Surrogate-model predictions

α-Al2O3 [R-3c], Na on Al's site next to a vacancy of O / surrogate hybrid DFT (HSE06) / complex binding energy (Fermi level at the conduction band minimum, energy released on pairing): 0.17 eV
beta-silicon nitride, Be-for-Si substitution paired with an Al-for-Si substitution / estimated hybrid DFT (HSE06) / complex binding energy ((Al_Si-Be_Si)^{3-} formed from Al_Si^{1-} + Be_Si^{2-}, energy released on pairing): -1.29 eV
cassiterite (tin dioxide), native O interstitial paired with a Mg-for-Sn substitution / surrogate hybrid DFT (HSE06) / complex binding energy (Fermi level in the middle of the gap, energy released on pairing): 1.61 eV
alpha-quartz silica, Li interstitial defect paired with a Cr interstitial defect / estimated hybrid DFT (HSE06) / complex binding energy (Fermi level at the conduction band minimum, energy released on pairing): 0.65 eV